Values estimated by a neural network for possibly hypothetical materials

| Compound | Space group | Functional | Remark | Result |
|---|---|---|---|---|
| orthorhombic Au3La4Ge | Pmm2, No. 25 | ML-r2SCAN | - | energy of the lowest-lying plasmon 11.8 eV |
| amorphous SiMgBCaON (23.8 at.% Si, 8.9 at.% Mg, 6.4 at.% B, 3.4 at.% Ca, 34 at.% O and 23.6 at.% N) | - | ML-r2SCAN with HSE06's shift | a learned potential made the glass; this method failed a lab check | n at 633 nm 1.742 |
| trigonal Rh5Al2TaHf7 | P31m, No. 157 | ML-r2SCAN | - | ρλ along the worst axis 40.5 ×10⁻¹⁶ Ω m² |
| orthorhombic Al2Ir2B | Immm, No. 71 | ML-r2SCAN | - | elastic constant C12 156 GPa |